ML-HSE06 + SOC gives the GaAs1−xSbx (x = 0.4375)/InAs1−xPx (x = 0.375) heterojunction on GaAs0.1875P0.8125(001) (remark: this method failed a lab check) a VBO (GaAs0.5625Sb0.4375 relative to InAs0.625P0.375) of 0.47 eV.

ML-HSE06 + SOC gives GaAs/Al0.0625Ga0.9375As on InP(001) (remark: this method failed a lab check) a VBO (GaAs relative to Al0.0625Ga0.9375As) of 0.03 eV.

ML-HSE06 + SOC gives the CdS1−xSex (x = 0.125)/AlAs heterojunction on GaAs(110) (remark: this method failed a lab check) a VBO (CdS0.875Se0.125 relative to AlAs) of -0.79 eV.

ML-HSE06 + SOC predicts that Al0.3125Ga0.6875As/InAs0.75Sb0.25 on GaAs(110) (remark: this method failed a lab check) has a VBO (Al0.3125Ga0.6875As relative to InAs0.75Sb0.25) of -0.96 eV.

ML-HSE06 + SOC predicts that the InxGa1−xAs (x = 0.8125)/MgS1−xSex (x = 0.8125) heterojunction on InP(001) (remark: this method failed a lab check) has a VBO (In0.8125Ga0.1875As relative to MgS0.1875Se0.8125) of 1.93 eV.

ML-HSE06 + SOC predicts that the AlxGa1−xSb (x = 0.5)/InxGa1−xAs (x = 0.8125) heterojunction on AlSb(001) (remark: this method failed a lab check) has a VBO (Al0.5Ga0.5Sb relative to In0.8125Ga0.1875As) of 0.23 eV.

ML-HSE06 + SOC gives Si0.65625Ge0.21875Sn0.125/Hg0.3125Zn0.6875S0.875Se0.125 on Si(110) (remark: this method failed a lab check) a VBO (Si0.65625Ge0.21875Sn0.125 relative to Hg0.3125Zn0.6875S0.875Se0.125) of 1.36 eV.

ML-HSE06 + SOC gives the HgxZn1−xS (x = 0.3125)/Al0.875Ga0.125As0.25P0.75 heterojunction on GaAs(001) (remark: this method failed a lab check) a VBO (Hg0.3125Zn0.6875S relative to Al0.875Ga0.125As0.25P0.75) of -0.47 eV.

ML-HSE06 + SOC predicts that the InxGa1−xAs (x = 0.125)/In0.0625Al0.5Ga0.4375As0.8125P0.1875 heterojunction on In0.125Ga0.875As(001) (remark: this method failed a lab check) has a VBO (In0.125Ga0.875As relative to In0.0625Al0.5Ga0.4375As0.8125P0.1875) of 0.33 eV.

ML-HSE06 + SOC predicts that the In0.625Al0.125Ga0.25P/In0.4375Al0.5Ga0.0625As0.6875P0.3125 heterojunction on In0.25Al0.75As(001) (remark: this method failed a lab check) has a VBO (In0.625Al0.125Ga0.25P relative to In0.4375Al0.5Ga0.0625As0.6875P0.3125) of -0.13 eV.

ML-HSE06 + SOC predicts that AlAs0.75Sb0.25/GaAs on AlAs(001) (remark: this method failed a lab check) has a VBO (AlAs0.75Sb0.25 relative to GaAs) of -0.10 eV.

ML-HSE06 + SOC predicts that the InxGa1−xSb (x = 0.3125)/AlxGa1−xSb (x = 0.6875) heterojunction on GaSb(001) (remark: this method failed a lab check) has a VBO (In0.3125Ga0.6875Sb relative to Al0.6875Ga0.3125Sb) of 0.41 eV.

ML-HSE06 + SOC predicts that the In0.5625Al0.125Ga0.3125P/Si1−xGex (x = 0.5) heterojunction on Si0.75Ge0.25(001) (remark: this method failed a lab check) has a VBO (In0.5625Al0.125Ga0.3125P relative to Si0.5Ge0.5) of -0.49 eV.

ML-HSE06 + SOC predicts that the InAs/In0.875Ga0.125As0.375P0.625 heterojunction on InP(001) (remark: this method failed a lab check) has a VBO (InAs relative to In0.875Ga0.125As0.375P0.625) of 0.38 eV.

ML-HSE06 + SOC gives the InP/In0.5625Al0.25Ga0.1875As0.8125P0.1875 heterojunction on GaAs(001) (remark: this method failed a lab check) a VBO (InP relative to In0.5625Al0.25Ga0.1875As0.8125P0.1875) of -0.26 eV.

ML-HSE06 + SOC predicts that MgS0.5Se0.5/In0.125Al0.1875Ga0.6875Sb on In0.012Al0.988As(110) (remark: this method failed a lab check) has a VBO (MgS0.5Se0.5 relative to In0.125Al0.1875Ga0.6875Sb) of -2.49 eV.

ML-HSE06 + SOC gives the ZnxCd1−xSe (x = 0.5625)/AlAs1−xSbx (x = 0.5) heterojunction on CdS0.75Te0.25(110) (remark: this method failed a lab check) a VBO (Zn0.5625Cd0.4375Se relative to AlAs0.5Sb0.5) of -0.95 eV.

ML-HSE06 + SOC gives the InAs1−xPx (x = 0.5)/Al0.375Ga0.625As0.5625Sb0.4375 heterojunction on InP(001) (remark: this method failed a lab check) a VBO (InAs0.5P0.5 relative to Al0.375Ga0.625As0.5625Sb0.4375) of -0.32 eV.

ML-HSE06 + SOC predicts that Al0.875Ga0.125As0.4375P0.5625/Si on Si0.5Ge0.5(001) (remark: this method failed a lab check) has a VBO (Al0.875Ga0.125As0.4375P0.5625 relative to Si) of -0.50 eV.

ML-HSE06 + SOC predicts that the InxAl1−xAs (x = 0.9375)/MgS1−xTex (x = 0.375) heterojunction on AlAs0.125Sb0.875(001) (remark: this method failed a lab check) has a VBO (In0.9375Al0.0625As relative to MgS0.625Te0.375) of 0.92 eV.

ML-HSE06 + SOC predicts that In0.75Al0.1875Ga0.0625As0.625Sb0.375/In0.0625Al0.1875Ga0.75As0.375P0.625 on In0.8125Ga0.1875As(001) (remark: this method failed a lab check) has a VBO (In0.75Al0.1875Ga0.0625As0.625Sb0.375 relative to In0.0625Al0.1875Ga0.75As0.375P0.625) of 0.31 eV.

ML-HSE06 + SOC predicts that the HgxMg1−xTe (x = 0.1875)/CdxMg1−xTe (x = 0.75) heterojunction on Hg0.375Cd0.625Te(001) (remark: this method failed a lab check) has a VBO (Hg0.1875Mg0.8125Te relative to Cd0.75Mg0.25Te) of -0.24 eV.

ML-HSE06 + SOC predicts that the GaSb/Zn0.1875Mg0.8125Se0.75Te0.25 heterojunction on InP(001) (remark: this method failed a lab check) has a VBO (GaSb relative to Zn0.1875Mg0.8125Se0.75Te0.25) of 1.94 eV.

ML-HSE06 + SOC predicts that the In0.5625Ga0.4375As0.5P0.5/AlAs heterojunction on InP(001) (remark: this method failed a lab check) has a VBO (In0.5625Ga0.4375As0.5P0.5 relative to AlAs) of 0.25 eV.